Estimated by a model fitted to DFT

We ran ML-estimated r2SCAN+rVV10 on orthorhombic YGe(111) on top of orthorhombic antiperovskite Ca3AsN(100) (remark: this method failed a lab check: work of separation) and found that its work of separation is 1 J/m².
When P42/mnm TaO2(110) on P4/mmm MnIr(112) is calculated with ML-estimated r2SCAN+rVV10, the work of separation is 2.08 J/m².
When Ni(001) bonded to Nb2C(01−12) is calculated with ML-estimated r2SCAN+rVV10 (remark: this method has passed no lab check, and failed one on pairs that react), the work of separation is 4.03 J/m².
We ran ML-estimated r2SCAN+rVV10 on hexagonal Ti3Se4(10-10) on top of cubic MgTe2(110) (remark: this method failed a lab check: work of separation) and found that its work of separation is 1.23 J/m².
When face-centered cubic Au(100) on top of cubic ScAl3(110) is calculated with ML-estimated r2SCAN+rVV10, the work of separation is 3.3 J/m².
When tetragonal Mn2Au(001) on top of cubic BaMoO3(100) is calculated with ML-estimated r2SCAN+rVV10, the work of separation is 2.5 J/m².
We ran ML-estimated r2SCAN+rVV10 on hexagonal Sm(0001) on top of CuAu-I-type MnPt(110) and found that its work of separation is 3.08 J/m².
We ran ML-estimated r2SCAN+rVV10 on β-Co(110) on top of orthorhombic BaCeO3(001) (remark: this method failed a lab check: work of separation) and found that its work of separation is 1.89 J/m².
When tetragonal TiAl(101) on top of orthorhombic perovskite BaTiO3(100) is calculated with ML-estimated r2SCAN+rVV10 (remark: this method failed a lab check: work of separation), the work of separation is 2.2 J/m².
We ran ML-estimated r2SCAN+rVV10 on orthorhombic Nb2B3(010) on top of tetragonal BAsO4(100) (remark: this method failed a lab check: work of separation) and found that its work of separation is 2.91 J/m².
We ran ML-estimated r2SCAN+rVV10 on cubic PbS(100) on top of cubic CdS(110) and found that its work of separation is 0.38 J/m².
When orthorhombic BaZnOS(010) on top of tetragonal PbTiO3(100) is calculated with ML-estimated r2SCAN+rVV10, the work of separation is 0.68 J/m².
When Sr(001) bonded to Sc-ended ScB2(11−21) is calculated with ML-estimated r2SCAN+rVV10 (remark: this method has passed no lab check, and failed one on pairs that react), the work of separation is 1.22 J/m².
We ran ML-estimated r2SCAN+rVV10 on C15 PrPt2(111) on top of cubic K2Se(111) (remark: this method failed a lab check: work of separation) and found that its work of separation is 1.11 J/m².
When orthorhombic PtSi(011) on top of D03-ordered Fe3Al(110) is calculated with ML-estimated r2SCAN+rVV10, the work of separation is 3.12 J/m².
We ran ML-estimated r2SCAN+rVV10 on monoclinic MoO2(010) on top of trigonal SrMg2N2(0001) (remark: this method failed a lab check: work of separation) and found that its work of separation is 1.47 J/m².
We ran ML-estimated r2SCAN+rVV10 on cubic TiRu(110) on top of cubic SrZrO3(100) (remark: this method failed a lab check: work of separation) and found that its work of separation is 2.29 J/m².
We ran ML-estimated r2SCAN+rVV10 on Fm-3m TaC(100) on P63/mmc WS2(0001) (remark: this method failed a lab check: work of separation) and found that its work of separation is 0.61 J/m².
When orthorhombic Ru5Si3(010) on top of cubic YbHg(100) is calculated with ML-estimated r2SCAN+rVV10, the work of separation is 2.91 J/m².
When B2 HoHg(100) on top of tetragonal Pd4Se(001) is calculated with ML-estimated r2SCAN+rVV10, the work of separation is 4.35 J/m².
When hexagonal Pt2Si3(0001) on top of α-Tl(10-10) is calculated with ML-estimated r2SCAN+rVV10, the work of separation is 1.41 J/m².
We ran ML-estimated r2SCAN+rVV10 on tetragonal AgGaS2(110) on top of 3R-CuCrO2(1-102) and found that its work of separation is 0.79 J/m².
We ran ML-estimated r2SCAN+rVV10 on orthorhombic Ti3B4(001) on top of cubic AlP(110) (remark: this method failed a lab check: work of separation) and found that its work of separation is 2.15 J/m².
When cubic TiCoSb(110) on top of antifluorite K2Te(111) is calculated with ML-estimated r2SCAN+rVV10, the work of separation is 0.54 J/m².